Estimates, from a fitted model

Table. ML-estimated formation enthalpy [eV/atom].
Co4C3 0.14
hexagonal Ni3Pb (P63/mmc, #194) -0.01
IrY2 -0.66
Tl3Sb4F23 -2.34
LaBi2 -0.81
EuSO3 -2.50
Ba5NbN5 (Pbcm) -0.99
As2Ge3 -0.05
MoFe2O5 -1.77
Cu3C6Cl13 -0.33
Bi4SbPO11 -1.65
Nd0.8Sr0.2CoO2.985 -2.51
RbTlI4 -0.79
Fe3Cu5 0.09
CsSb2Cl7 -1.27
cubic Dy3Bi5O12 (I-43m, #217) -2.24
NdN2 -1.04
K3Pr3N4 -0.88
La4P3 -1.51
Hf2Cd5 -0.12
CsC3 0.11
Rh6W6C -0.18
Al2Sb4Te9 -0.30
Bi2Se2.88O0.12 -0.31